amorphous germanium-silicon-tellurium-selenium (17 at.% Ge, 18 at.% Si, 34 at.% Te and 31 at.% Se) by ML-r²SCAN+D3 (remark: a learned potential made the glass) → formation energy -0.1 eV/atom
interface of KNb0.5Sb0.5O3 with BaZrO3 grown on SrZrO3(001) by an ML model of a dielectric-dependent hybrid + SOC (remark: this method failed a lab check) → electron barrier from the first layer into the second 1.3 eV
La4Si2O7Se3 (space group I41/amd), (101) surface, from the bulk band edges by ML-HSE06 → ionization energy 5.3 eV
monolayer GeS on Ag(111) by ML-r²SCAN+rVV10 → unrelaxed work of separation 0.8 J/m²
amorphous Ta0.8Ti0.2O2.4 on monolayer MoTe2 by ML-r²SCAN with hybrid band edges (remark: a learned potential made the glass; this method failed a lab check) → electron barrier 0.3 eV
Ru(0001) on Pb-ended PbTiO3(100) (tetragonal perovskite structure) by ML-r²SCAN+rVV10 with HSE06 band edges → electron barrier 1.0 eV
CuZn(110) on NiSi2(111) (fluorite structure) by ML-r²SCAN+rVV10 (remark: this method failed a lab check) → work of separation 2.3 J/m²
monoclinic La2CoCrO6 (lanthanum cobalt chromium oxide) (space group P21/c) by ML-r²SCAN+U and HSE06 → electronic permittivity 5.5
K2Sr3Ge2Br8 (space group R3) by ML-HSE06 → predicted band gap 2.3 eV
Li4Sn (space group R-3m) by ML-r²SCAN+rVV10 → plasma frequency 2.7 eV
K2CdP2O7 (space group C2/c), (100) surface by ML-r²SCAN → ionization energy 5.2 eV
CoFe4Te4 (space group Pmm2), Fe and Co on each other's sites, charge: 0 by ML-r²SCAN → energy to exchange two nearby atoms 0.3 eV